Output of a DFT surrogate (not simulated directly)

We ran ML-DFT-r2SCAN on the (001) surface of tetragonal ZrTaV2N2 (P4/nmm, tetragonal) and found that its r²SCAN ΔE_ads(H) is 0.21 eV. We ran ML-r²SCAN+rVV10 on Au(111) on YSi(111) (CrB structure) (remark: this method failed a lab check) and found that its work of interfacial separation per unit area is 2.41 J/m^2.